# Neural-network predictions

With ML-HSE06 + spin-orbit coupling, we obtain for an In0.0625Al0.9375As/In0.1875Al0.75Ga0.0625As0.5625P0.4375 heterostructure, (001) orientation, at the in-plane lattice constant of GaAs (remark: this method failed a lab check) a valence band offset of In0.0625Al0.9375As with respect to In0.1875Al0.75Ga0.0625As0.5625P0.4375 of 0.11 eV.

With ML-r²SCAN+rVV10, we obtain for Si0.37Ga0.28W0.18Sn0.17O2.04 glass (remark: a learned potential made the glass) a Young's modulus of 60 GPa.

With ML-HSE06 + spin-orbit coupling, we obtain for an Al0.625Ga0.375N/In0.375Ga0.625N heterostructure, (0001) orientation, at the in-plane lattice constant of In0.25Ga0.75N (remark: this method failed a lab check) a valence band offset of Al0.625Ga0.375N with respect to In0.375Ga0.625N of -0.44 eV.

Calculations on Cd in Rh at 500 K with ML-r2SCAN meta-GGA yield a GB segregation free energy of -0.61 eV.

With ML-r²SCAN+rVV10, we obtain for silicon aluminum oxynitride glass (Al/(Si+Al) = 0.19, N/(N+O) = 0.57) (remark: a learned potential made the glass) an E_form of -1.84 eV per atom.

Calculations on C20H25NO5 [P1, No. 1] with ML-r²SCAN+rVV10 (remark: without LO-TO splitting) yield a highest Γ-point phonon frequency of 3196 cm-1.

With ML-r²SCAN+rVV10 with HSE06 band edges, we obtain for the interface between zinc (0001) and indium tantalate (−111) (wolframite structure) an electron Schottky barrier of 1.71 eV.

Calculations on gallogermanate iodide sodalite (Na4Ga3Ge3O12I) (for T = 300 K) with ML-r2SCAN meta-GGA yield an isotope-pure lattice thermal conductivity (LTC) of 2.48 W/(m K).

With ML-r2SCAN meta-GGA, we obtain for Ti8N5 [P-4m2, No. 115] a plasma energy ħω_p of 2.87 eV.

Calculations on GaAs/Hg0.125Cd0.875S0.4375Se0.5625 on InP(001) with ML-HSE06 + spin-orbit coupling (remark: this method failed a lab check) yield a conduction band offset of Hg0.125Cd0.875S0.4375Se0.5625 with respect to GaAs of -0.38 eV.

Calculations on SiO2/HfO2 (amorphous, oxide dipole layer with Li/Ho = 50/50, Li + Ho dose: 10.9×10¹⁴ atoms/cm²) with ML-r2SCAN meta-GGA (remark: a learned potential made the glass; this method failed a lab check; the HfO2 is largely crystalline) yield a ΔV_th of -0.658 V.

With ML-r²SCAN+U, we obtain for Cu2CoFe3(VO4)6 [R3, No. 146] a rigidity modulus of 50 GPa.